Formula & Symmetry & System & Functional & Defect formation energy [eV] \\
\hline
Ca2BiYO6 & P21/c & neutral Y vacancy, Y-rich & ML-r2SCAN & 13.73 \\